* ZrSe2 monolayer/RuO2(110) interface: ML-r²SCAN+rVV10 with HSE06 band edges (remark: this method failed a lab check) electron barrier 0.57 eV
* α-In2Se3 monolayer (tetrahedral In down)/Mg(0001) interface: ML-r²SCAN+rVV10 with HSE06 band edges (remark: this method failed a lab check) electron barrier 0.07 eV
* HfS2 monolayer/ZrSiS interface: ML-r²SCAN+rVV10 with HSE06 band edges (remark: this method failed a lab check) electron barrier 0.27 eV
* MoS2 monolayer/NiTe2 interface: ML-r²SCAN+rVV10 with HSE06 band edges (remark: this method failed a lab check) electron barrier 0.54 eV
* PtS2 monolayer/HfTe2 interface: ML-r²SCAN+rVV10 with HSE06 band edges (remark: this method failed a lab check) electron barrier 0.68 eV
* MoSe2 monolayer/Zr(10-10) interface: ML-r²SCAN+rVV10 with HSE06 band edges (remark: this method failed a lab check) electron barrier 0.84 eV
* GaS monolayer/Rh(111) interface: ML-r²SCAN+rVV10 with HSE06 band edges (remark: this method failed a lab check) electron barrier 1.00 eV
* PtTe2 monolayer/CuZn(110) interface: ML-r²SCAN+rVV10 with HSE06 band edges (remark: this method failed a lab check) electron barrier 0.75 eV
* WSi2N4 monolayer/CuZn(110) interface: ML-r²SCAN+rVV10 with HSE06 band edges (remark: this method failed a lab check) electron barrier 1.49 eV
* α-In2Se3 monolayer (octahedral In down)/Ag(110) interface: ML-r²SCAN+rVV10 with HSE06 band edges (remark: this method failed a lab check) electron barrier -0.57 eV
* MoTe2 monolayer/In(101) interface: ML-r²SCAN+rVV10 with HSE06 band edges (remark: this method failed a lab check) electron barrier 0.36 eV
* α-In2Se3 monolayer (octahedral In down)/NbN(100) interface: ML-r²SCAN+rVV10 with HSE06 band edges (remark: this method failed a lab check) electron barrier -0.41 eV
* InSe monolayer/1T-TaSe2 interface: ML-r²SCAN+rVV10 with HSE06 band edges (remark: this method failed a lab check) electron barrier 0.84 eV
* HfSe2 monolayer/Ti(10-11) interface: ML-r²SCAN+rVV10 with HSE06 band edges (remark: this method failed a lab check) electron barrier 0.30 eV
* ZrNCl monolayer/Pb(100) interface: ML-r²SCAN+rVV10 with HSE06 band edges (remark: this method failed a lab check) electron barrier 0.17 eV
* GaTe monolayer/Bi(01-12) interface: ML-r²SCAN+rVV10 with HSE06 band edges (remark: this method failed a lab check) electron barrier 0.59 eV